compound; theory; remark; electron barrier [eV]
RuSi(110) covered by Zr₂InN(0001); ML-r2SCAN+rVV10 with HSE06 band edges; this method failed a lab check; 0.40
Fm-3m ZrN(100) on Pnnm PtO2(110); ML-r2SCAN+rVV10 with HSE06 band edges; this method failed a lab check; 1.06
LaSeF(101̄2) covered by CoSn(101̄0); ML-r2SCAN+rVV10 with HSE06 band edges; this method failed a lab check; 0.45
Fe₃Al₂Si₃(001) covered by Re(101̄1); ML-r2SCAN+rVV10 with HSE06 band edges; this method failed a lab check; 0.82
Fd-3m ScNi2(111) on I41/amd ZrSiO4(110); ML-r2SCAN+rVV10 with HSE06 band edges; this method failed a lab check; 1.47
LaP(100) covered by In(101); ML-r2SCAN+rVV10 with HSE06 band edges; this method failed a lab check; -0.48
Cmcm YGe3(010) on Pnnm CaCl2(100); ML-r2SCAN+rVV10 with HSE06 band edges; this method failed a lab check; 1.80
P63/mmc ScTe(10-10) on Pm-3m SrTiO3(100); ML-r2SCAN+rVV10 with HSE06 band edges; this method failed a lab check; 0.24